# Predictions of a model fitted to DFT for materials that may not exist

We ran ML-DFT (r2SCAN) on the interface between Ti2Pd and c-BN(110) and found that its interface energy per unit area is 2.31 J/m^2.